Wherever a method is named below, the value is a machine-learned estimate of what it would give, not a calculation or measurement. Some random noise has been added.

Estimated r2SCAN | an interstitial scandium atom at the buried interface of amorphous ErLaO₃-covered Si(001) (remark: an idealized interface; a learned potential made the glass) | solute segregation energy (energy with the dopant at its preferred interface site less that with it in the semiconductor) | -5.60 eV
Estimated r2SCAN puts the minimum segregation energy (interface minus semiconductor interior, at the most favourable site) for an interface between CaSi and Ge(001) containing one arsenic atom in place of a host Ge atom (remark: an idealized interface) at -0.7 eV.
The bulk-to-interface segregation energy for an interstitial aluminum atom at the HfRu (relaxed from COD 1538250)/Si(110) interface (remark: an idealized interface), according to estimated r2SCAN, is -3.18 eV.
In estimated r2SCAN, the dopant segregation energy (best interface site relative to the semiconductor interior, negative if the interface is preferred) associated with boron on a host lattice site at the plane of contact between Zr₅Te₄ and Si(110) (remark: an idealized interface) is -1.27 eV.
For beryllium substituting for Ge at the Ge(111) face beneath a layer of TaSi₂ (CrSi2 type) (remark: an idealized interface), we find the estimated r2SCAN interfacial segregation energy (energy at the preferred interface site, taking the semiconductor interior as zero) to be about -0.6 eV.
For the HfSi/Ge(110) heterointerface hosting one platinum atom in an interstitial position (remark: an idealized interface), estimated r2SCAN gives the solute segregation energy (energy with the dopant at its preferred interface site less that with it in the semiconductor) as -3.5 eV.
For the dopant segregation energy (best interface site relative to the semiconductor interior, negative if the interface is preferred) of a single selenium atom replacing Ge at the interface between Pd and Ge(001) (remark: an idealized interface), estimated r2SCAN yields -2.4 eV.
For germanium on a host lattice site at an interface site in the amorphous Al₂Ti₂O₇/Si(001) stack (remark: an idealized interface; a learned potential made the glass), estimated r2SCAN gives the minimum segregation energy (interface minus semiconductor interior, at the most favourable site) as -0.2 eV.
The interfacial segregation energy obtained with estimated r2SCAN for NbGe₂ on Si(110) with the Cr_i defect at the interface (remark: an idealized interface) is -2.00 eV.
Based on estimated r2SCAN, the energy of segregation (dopant at the optimal interface site minus dopant in the semiconductor) for antimony on the Si sublattice at the YPt₂ (relaxed from COD 2310882)/Si(001) interface (remark: an idealized interface) is estimated at -0.83 eV.
Our estimated r2SCAN estimate of the best-site segregation energy for the Ni₂Si (Co2Si type)/Ge(001) heterointerface hosting an interstitial ruthenium atom (remark: an idealized interface) is about -2.8 eV.
For interstitial copper at the buried interface of PtGe (MnP type)-covered Si(111) (remark: an idealized interface), the estimated r2SCAN solute segregation energy (energy with the dopant at its preferred interface site less that with it in the semiconductor) is -1.36 eV.
